Machine-learning estimates for materials that may not exist (not first-principles results).

ML-DFT-r2SCAN run on Ti₂Ca₃O₇ (001) surface in I4/mmm finished: ionization energy = 4.77 eV